Estimated by a model fitted to DFT

ML-estimated r2SCAN+rVV10 predicts that Ga(010) on Al-ended V2AlC(0001) (211 MAX structure) (remark: this method has passed no lab check, and failed one on pairs that react) has an interface separation energy of 2.07 J/m^2.